Estimated by a model fitted to DFT

- Ce(001) bonded to berlinite-structured AlPO4(10−12): estimated r²SCAN+rVV10 (remark: this method failed a lab check: a work of adhesion's change between two substrates) interfacial work of separation 1.61 J/m^2
- cubic CoAl(110) on a tetragonal SmSF(001) substrate: estimated r²SCAN+rVV10 (remark: this method failed a lab check: work of separation) interfacial work of separation 1.42 J/m^2
- L12 NbRh3(100) on a WC-type ZrTe(10-10) substrate: estimated r²SCAN+rVV10 interfacial work of separation 2.64 J/m^2
- R-3m Pt2Te3(0001) on I4/mcm KN3(100): estimated r²SCAN+rVV10 (remark: this method failed a lab check: work of separation) interfacial work of separation 0.23 J/m^2
- monoclinic CoGe(001) on an orthorhombic Fe3Al2Si4(001) substrate: estimated r²SCAN+rVV10 interfacial work of separation 4.69 J/m^2
- tetragonal MnAl(001) on an orthorhombic Sr2Sn(001) substrate: estimated r²SCAN+rVV10 (remark: this method failed a lab check: work of separation) interfacial work of separation 1.39 J/m^2
- cubic perovskite KTaO3(110) on a palmierite-type Ba3V2O8(01-12) substrate: estimated r²SCAN+rVV10 interfacial work of separation 1.15 J/m^2
- orthorhombic Zr2Se(100) on a tetragonal Ba2HfS4(110) substrate: estimated r²SCAN+rVV10 (remark: this method failed a lab check: work of separation) interfacial work of separation 0.95 J/m^2
- P63/mmc Re(0001) on C2/c Y2SiO5(11-1): estimated r²SCAN+rVV10 (remark: this method failed a lab check: work of separation) interfacial work of separation 1.25 J/m^2
- tetragonal NbP(001) on a MgCu2-type YPt2(100) substrate: estimated r²SCAN+rVV10 interfacial work of separation 3.48 J/m^2
- cubic NbC(100) on a tetragonal AlInAs2(100) [zincblende (110)] substrate: estimated r²SCAN+rVV10 (remark: this method failed a lab check: work of separation) interfacial work of separation 0.86 J/m^2
- Sn(100) bonded to B-terminated aluminium diboride-structured MgB2(10−14): estimated r²SCAN+rVV10 (remark: this method has passed no lab check, and failed one on pairs that react) interfacial work of separation 1.33 J/m^2